Estimates from a network trained on simulations for possibly hypothetical materials:

1. cubic SnRu₄Cu₃ (Im-3m, no. 229): ML-DFT-r2SCAN mass density 10.8 g/cc
2. CaLa2Co2O7 (I4/mmm): ML-DFT-r2SCAN mass density 6.34 g/cc
3. Zn2HfLa4TiAs8 (I4/mmm): ML-DFT-r2SCAN mass density 6.66 g/cc
4. In8TcSi7O28 (Cm): ML-r2SCAN0 mass density 5.13 g/cc
5. rhombohedral SrHg (R-3m, no. 166): ML-DFT-r2SCAN mass density 7.12 g/cc
6. monoclinic CdCa₂Sb₂ (C2, no. 5): ML-r2SCAN+rVV10 mass density 4.87 g/cc
7. monoclinic TiK₂Si₆O₁₅ (Cm, no. 8): ML-r2SCAN+U mass density 2.62 g/cc
8. hexagonal Co₁₁Zn₃₉Be₂ (P6₃/mmc, no. 194): ML-DFT-r2SCAN mass density 7.98 g/cc